Estimates, from a fitted model

compound | ML-estimated bandgap [electron volts]
Sc$_{3}$Ag$_{9}$Te$_{9}$PdSe$_{2}$: 0.42
RbNaBeF4: 10.05
Eu$_{3}$In$_{1.6}$Al$_{0.4}$P$_{4}$: 0.55
NaSiPS$_{4}$: 3.19
Rb$_{2}$Pd$_{0.5}$Pt$_{0.5}$Cl$_{6}$: 1.84
K2Ba8Al6PtO20: 3.25
AlSb$_{2}$O$_{5}$: 3.47
Sr3S3ClO8: 5.40